Crystal & Space group & Functional & Charge-current spin polarization P$_{j}$ [%] \\
\hline
C8H4Cl2EuN2S4 & C2/m, No. 12 & ML-r2SCAN+rVV10 & 94 \\
LaMgCr$_{4}$ & F$\bar{4}$3m & ML-DFT-r2SCAN & 6 \\
Sr$_{6}$Hf$_{2}$Sn$_{3}$Sb$_{3}$Mo$_{2}$ & P1 & ML-DFT-r2SCAN & 1 \\
MnNiGe & Pnma & ML-DFT-r2SCAN & 56 \\